Estimates, from a fitted model

For each compound: ML-estimated band gap [eV]; ML-estimated thermal conductivity [W/(m K)]
AlO3Er0.25Yb0.75 | 3.96, 4.61
Ni$_{0.92}$Mn$_{0.08}$SO$_{4}$ | 4.21, 5.4
Ba$_{3}$SnBi$_{2}$Se$_{8}$ | 0.87, 0.407
Cu$_{3}$PtSeO$_{3}$ | 1.09, 2.15
BaF$_{2}$O$_{5}$SeW | 3.83, 1.14
Zn6Se5I2 | 2.66, 1.85
Ca$_{9}$Co$_{2}$C$_{4}$Cl$_{8}$ | 0.98, 1.81
Zn$_{0.96}$Hg$_{0.04}$S | 3.29, 6.9